Every entry in this file is a machine-learned estimate of what the listed functional would return, not a calculated or measured result. Some random noise has been added.

The surrogate HSE06 functional places the binding energy (neutral pair from neutral constituents, energy cost of separating the pair) for the Bi_O–As_O center in bixbyite In₂O₃ at 0.2 eV.
The surrogate HSE06 prediction for the binding energy (positive if they attract) (between neutral defects) of the Ta_i–Sb_Se complex in 2H-tungsten diselenide is about 1.60 eV.
Surrogate HSE06 binding energy for neutral pair from neutral constituents (isolated defects minus complex) for the boron-vacancy pair (Bᵢ–Va_B) in cubic boron arsenide: 6.1 eV.
In the case of a defect pair of an Al dopant on a Ga site and a P dopant on a Ga site in zinc-blende GaSb, the binding energy E_b for neutral defects (positive = bound) from surrogate HSE06 is 0.2 eV.
According to surrogate HSE06, the pair binding energy for the O_S substitutional defect and an adsorbed C atom in adjacent positions in the 1L-MoS2 lattice (remark: all defects neutral) equals 1.4 eV.
Based on surrogate HSE06, the binding energy for neutral defects (energy released on pairing) for rhenium at the zirconium position next to hydrogen at the oxygen position in baddeleyite (ZrO₂) is estimated at about 0.50 eV.
The surrogate HSE06 pair binding energy (neutral charge states, negative if unbound) for a vacant Te site adjacent to substitutional Sr on the Te site in 1L-MoTe2 is 0.6 eV.
For Y on Hf's site next to interstitial N in HfZrO4 (Pc, an ordered alloy), surrogate HSE06 gives the pair binding energy (positive means attraction) for neutral defects as 1.39 eV.
This section concerns a defect pair of a Si atom occupying a Ge lattice site and vanadium at an interstitial site in α-quartz GeO2, whose binding energy (positive if they attract) (between neutral defects) in surrogate HSE06 is 1.2 eV.
For the aluminum-chromium pair (Al_i–Cr_Ga) in CuAu-I ordered In0.5Ga0.5As (an ordered alloy), the binding energy Eb (positive means attraction) for neutral pair from neutral constituents at the surrogate HSE06 level of theory is 0.48 eV.
Note on the (Cu_Ga–O_P) defect complex in zinc-blende gallium phosphide: Eb (positive means attraction) for neutral pair from neutral constituents with surrogate HSE06 is 2.3 eV.
According to surrogate HSE06, the neutral complex binding energy for 1L-WS2 containing Se at a site normally held by S and Mo at a site normally held by W as nearest neighbours equals about 0.4 eV.
This section concerns a nearest-neighbor V_Al–Au_i pair in theta-aluminium oxide, whose pairing energy (neutral pair from neutral constituents, energy released on pairing) in surrogate HSE06 is 7.99 eV.
Note on the (Naᵢ–Au_Ga) defect complex in CuAu-I ordered In₀.₅Ga₀.₅As (an ordered alloy): binding energy Eb (neutral defects, positive if bound) with surrogate HSE06 is about 1.4 eV.
As for a vacancy of F next to Ti on Ca's site in CaF2 (Fm-3m), the association energy (neutral defects, positive if bound) with surrogate HSE06 comes out at about -0.07 eV.
